## amorphous Ge28Te50Se22
ML-HSE06 results
remark: a learned potential made the glass
predicted Eg excluding tail states: 1.47 eV

## a-Al₁₇.₆Si₁₂.₄Ti₃.₈Sr₃.₈O₆₂.₅
ML-HSE06 results
remark: a learned potential made the glass
predicted electronic gap counting tail states: 4.70 eV

## amorphous silicon-arsenic-antimony-selenium (6 at.% Si, 37 at.% As, 14 at.% Sb and 43 at.% Se)
ML-HSE06 results
remark: a learned potential made the glass
predicted Eg excluding tail states: 1.97 eV

## amorphous germanium-antimony-tellurium (26 at.% Ge, 8 at.% Sb and 66 at.% Te)
ML-HSE06 results
remark: a learned potential made the glass
predicted Eg excluding tail states: 1.20 eV

## a-Al₁₃.₁Ta₁₁.₃La₁₁O₆₄.₅
ML-r2SCAN results
remark: a learned potential made the glass
predicted electronic gap counting tail states: 4.10 eV

## a-La₁₂.₃Si₁₁Ta₆.₈Ti₄.₁O₆₅.₈
ML-r2SCAN results
remark: a learned potential made the glass
predicted electronic gap counting tail states: 3.64 eV

## amorphous gallium-antimony-tellurium-selenium (5 at.% Ga, 28 at.% Sb, 58 at.% Te and 9 at.% Se)
ML-HSE06 results
remark: a learned potential made the glass
predicted Eg excluding tail states: 1.26 eV

## a-Te₁₇.₁Ti₁₅.₇Al₂.₉O₅₃.₄N₁₀.₉
ML-r2SCAN results
remark: a learned potential made the glass
predicted electronic gap counting tail states: 2.03 eV

## a-Si₃₂.₃Al₆.₂O₃₆.₉N₂₄.₆
ML-HSE06 results
remark: a learned potential made the glass
predicted electronic gap counting tail states: 4.67 eV

## amorphous Ge19Sb15Ga14Se21Te31
ML-r2SCAN+D3 results
remark: a learned potential made the glass
predicted Eg excluding tail states: 1.22 eV

## amorphous Al51Mg31Ta12Si6 oxide
ML-HSE06 results
remark: a learned potential made the glass
predicted electronic gap counting tail states: 5.18 eV

## amorphous Ga53Ta47 oxynitride with 17% N
ML-r2SCAN results
remark: a learned potential made the glass
predicted electronic gap counting tail states: 3.02 eV

## amorphous germanium-sulfur (18 at.% Ge and 82 at.% S)
ML-r2SCAN+D3 results
remark: a learned potential made the glass
predicted Eg excluding tail states: 2.47 eV

## amorphous Al52S48 oxynitride with 20% N
ML-r2SCAN results
remark: a learned potential made the glass
predicted electronic gap counting tail states: 3.42 eV

## amorphous silicon-tellurium-selenium (68 at.% Si, 10 at.% Te and 22 at.% Se)
ML-HSE06 results
remark: a learned potential made the glass
predicted Eg excluding tail states: 1.93 eV

## amorphous germanium-arsenic-selenium (58 at.% Ge, 7 at.% As and 35 at.% Se)
ML-r2SCAN+D3 results
remark: a learned potential made the glass
predicted Eg excluding tail states: 1.28 eV